| crystal | space group | case | theory | remark | result |
|---|---|---|---|---|---|
| TaMnTe4 | Cm | - | ML-r2SCAN+rVV10 | - | formation enthalpy -0.37 eV per atom |
| ZnAlGaS4 | I-4 | - | ML-r2SCAN+rVV10 | - | shear modulus 31.1 GPa |
| AgCu2TaTe2S2 | P222 | interstitial H | an ML model of the study of a defect (r2SCAN, against HSE06's band edges) | further charges may be stable | ΔHf of the defect at EF = E_VBM + Eg/2 in its most favorable growth limit 1.96 eV |
| Li2V3N5 | C2/m | (010) face | ML-RPBE | - | DFT-RPBE adsorption energy E_ads of N 1.14 eV |
| P213 RuGe(100) on P42/mnm MgSb2O6(001) | - | - | ML-r2SCAN+rVV10 with HSE06 band edges | - | valence band offset Ev(RuGe) − Ev(MgSb2O6) 2.43 eV |
| Pb (111) deposited on LaAlO3 (10−10) | - | - | ML-r2SCAN+rVV10 with HSE06 band edges | - | Schottky barrier to the conduction band 1.59 eV |
| I4/mmm WSi2(110) on Fm-3m KCl(100) | - | - | ML-r2SCAN+rVV10 with HSE06 band edges | this method failed a lab check | Schottky barrier to the conduction band 2.41 eV |
| Hf3Pa2Si4 | P2_1/c | - | ML-DFT-r2SCAN | - | predicted band gap 0.00 eV |
| a-Zr0.81La0.19 | - | - | ML-DFT-r2SCAN | a learned potential made the glass | formation energy per atom (E_form) 0.15 eV per atom |
| AuSb2As | R-3m | neutral point defect V_{Sb}, Sb-rich | ML-DFT-r2SCAN | - | formation energy E_f 0.48 eV |
| YPO4 | P-1 | point defect F_{O} | ML-r2SCAN with HSE06 band edges | further charges may be stable | E(-/0) - E_VBM 4.67 eV |
| Hf3VSnRu5 | P4/mmm | (100) face | ML-BEEF-vdW, on RPBE's structures | - | E_ads(O) from BEEF-vdW -2.12 eV |
| Ce2Hf5N9 | C2/m | - | ML-DFT-r2SCAN | - | compression modulus 200 GPa |
| ML HfS2 on a RhTe2 electrode | - | - | ML-r2SCAN+rVV10 | - | work of separation without relaxation 0.26 J/m^2 |
| NiGe (001) (Pnma) deposited on Ga2Te5 (101) (I4/m) | - | - | ML-r2SCAN+rVV10 with HSE06 band edges | this method failed a lab check | Schottky barrier to the conduction band 0.67 eV |
| MgBr2 (0001) (P-3m1)/HfO2 (110) (Fm-3m) stack, coincidence cell 3 | - | - | ML-r2SCAN+rVV10 | this method failed a lab check | work of separation (WoS) 0.33 J/m^2 |
| a-Ge0.8Nb0.2O2.1 deposited on GaN | - | - | ML-r2SCAN with hybrid band edges | a learned potential made the glass; this method failed a lab check | electron tunneling barrier 1.22 eV |
| Fe2Al5Ge3 | P1 | Al and Fe on each other's sites, charge: 0 | ML-DFT-r2SCAN | - | site-exchange energy for two neighboring atoms 1.31 eV |
| MnCu3 | Pm-3m | (211) face | ML-DFT-r2SCAN | - | surface energy per unit area 1.67 J/m^2 |
| a-Y0.7Hf0.3ON0.43 deposited on GaN | - | - | ML-r2SCAN with hybrid band edges | a learned potential made the glass; this method failed a lab check | electron tunneling barrier 1.08 eV |
| Cr2Ru2N | P6_3/mmc | - | ML-DFT-r2SCAN | - | predicted band gap 0.00 eV |
| Mg | I4/mmm | calcium dissolved at low concentration | ML-DFT-r2SCAN | - | solution enthalpy referenced to the pure solute element 0.16 eV |
| Rb3Sc8S12 | P-3m1 | - | ML-r2SCAN+rVV10 | - | shear modulus 35.8 GPa |
| Li8Zr7N12 | C2/m | (201) face | ML-DFT-r2SCAN | - | surface energy per unit area 1.16 J/m^2 |
| In0.75Al0.25P/GaSb on InP(110) | - | - | ML-HSE06 + spin-orbit coupling | this method failed a lab check | valence band offset Ev(In0.75Al0.25P) − Ev(GaSb) -1.37 eV |
| Bi4ZrSi5O18 | Pm | - | ML-DFT-r2SCAN | - | shear modulus 40.5 GPa |
| CaMgTiS4·H2S | Cc | - | ML-DFT-r2SCAN | - | low-frequency dielectric constant 14.4 |
| NaBiGe2P4 | I-4 | - | ML-DFT-HSE06 | - | formation enthalpy -0.01 eV per atom |
| a-Zr0.8Si0.2O2 deposited on ML WS2 | - | - | ML-r2SCAN with hybrid band edges | a learned potential made the glass; this method failed a lab check | electron tunneling barrier 1.51 eV |
| Ba4SiP4 | P-42_1c | - | ML-GW (G₀W₀@r2SCAN) | - | predicted band gap 1.57 eV |
| Be4CdSe5 | I-4 | - | ML-r2SCAN+rVV10 | - | compression modulus 74 GPa |
| ordered Sb2Te1.5Se1.5 | R3m | - | ML-r2SCAN+rVV10 | - | Tr(κL)/3 of the isotopically pure material at 300 K (BTE, r2SCAN functional) 1.24 W/(m·K) |